Machine-learning estimates, not calculations

hexagonal Nb2GaC(0001) on top of tetragonal CoSn2(100) by ML-estimated r2SCAN+rVV10 → work of separation 3.03 J m-2
film of Li(110) on orthorhombic perovskite-structured YAlO3(001) by ML-estimated r2SCAN+rVV10 (remark: this method failed a lab check: a work of adhesion's change between two substrates) → work of separation 1.35 J m-2
trigonal Ta2C(10-10) on top of tetragonal TiSb2(110) by ML-estimated r2SCAN+rVV10 → work of separation 3.43 J m-2
bcc W(110) on top of trigonal MgCl2(0001) by ML-estimated r2SCAN+rVV10 (remark: this method failed a lab check: work of separation) → work of separation 0.18 J m-2
rhombohedral Ba2BiSbO6(11-20) on top of zinc-blende ZnTe(110) by ML-estimated r2SCAN+rVV10 → work of separation 0.62 J m-2
L12 Ni3Si(111) on top of trigonal GeO2(10-11) by ML-estimated r2SCAN+rVV10 (remark: this method failed a lab check: work of separation) → work of separation 1.96 J m-2
hexagonal ZrB2(10-11) on top of bcc Cs(111) by ML-estimated r2SCAN+rVV10 → work of separation 0.7 J m-2
cubic BaNbO3(110) on top of cubic PtSn2(111) by ML-estimated r2SCAN+rVV10 → work of separation 0.9 J m-2
Pnma CaTiO3(100) on Pnma LaCrO3(100) by ML-estimated r2SCAN+rVV10 → work of separation 3.03 J m-2
hexagonal NbAu2(10-11) on top of tetragonal Hf2Ge(211) by ML-estimated r2SCAN+rVV10 → work of separation 3.64 J m-2
TiSi2(010) (Cmcm) on top of loellingite FeAs2(010) by ML-estimated r2SCAN+rVV10 (remark: this method failed a lab check: work of separation) → work of separation 2.4 J m-2
rocksaline MgMoN2(0001) on top of TiO2(110) (P42/mnm) by ML-estimated r2SCAN+rVV10 → work of separation 2.22 J m-2
P63/mmc AuSn(0001) on P63mc MoN(11-20) by ML-estimated r2SCAN+rVV10 → work of separation 2.24 J m-2
cubic Pd3Sn(111) on top of tetragonal TaO2(100) by ML-estimated r2SCAN+rVV10 → work of separation 1.42 J m-2
film of Zr(0001) on anti-CdI2-structured Nb2C(01−11) by ML-estimated r2SCAN+rVV10 (remark: this method has passed no lab check, and failed one on pairs that react) → work of separation 4.02 J m-2
monoclinic Pd5B2(100) on top of tetragonal Mo2B(101) by ML-estimated r2SCAN+rVV10 → work of separation 3.92 J m-2
Ruddlesden-Popper Ca3Ti2O7(100) on top of rhombohedral InF3(10-14) by ML-estimated r2SCAN+rVV10 → work of separation 1.69 J m-2
Cmcm YSi(010) on Pnnm Pd2B(101) by ML-estimated r2SCAN+rVV10 → work of separation 2.9 J m-2
film of Ce(111) on rhenium diboride-structured ReB2(10−10) by ML-estimated r2SCAN+rVV10 (remark: this method has passed no lab check, and failed one on pairs that react) → work of separation 4.17 J m-2
cubic AcH2(110) on top of tetragonal Nb4O5(100) by ML-estimated r2SCAN+rVV10 → work of separation 1.82 J m-2
Fm-3m Pd(110) on Fm-3m Rb2Te(110) by ML-estimated r2SCAN+rVV10 (remark: this method failed a lab check: work of separation) → work of separation 1.25 J m-2
hexagonal Zr3Al3C5(0001) on top of cubic SrF2(110) by ML-estimated r2SCAN+rVV10 (remark: this method failed a lab check: work of separation) → work of separation 0.92 J m-2
I4/mcm Zr2Si(101) on P-3m1 ZrS2(0001) by ML-estimated r2SCAN+rVV10 (remark: this method failed a lab check: work of separation) → work of separation 1.64 J m-2
TaN(11-20) (P-6m2) on top of rhombohedral AlF3(10-11) by ML-estimated r2SCAN+rVV10 (remark: this method failed a lab check: work of separation) → work of separation 1.58 J m-2